Formula	Space group	System	Functional	Activation barrier for hopping [eV]
Al2B2MnO7	R-3c, no. 167	Mn diffusing interstitially, ion charge: 2, path: the easiest	ML-HSE06 on a learned potential's paths	1.5
Dy3Ge6Rh3W	Pmmm, no. 47	migration of the Ge vacancy, path: the easiest	ML-r²SCAN on a learned potential's paths	0.9
GeTe	Pnma, no. 62	Ge diffusing interstitially, ion charge: 2, path: the easiest	ML-r²SCAN+rVV10 on a learned potential's paths	0.2
Al2B2CaS8Sr	P-1, no. 2	migration of the S vacancy, ion charge: -2, path: the easiest	ML-r²SCAN on a learned potential's paths	1.0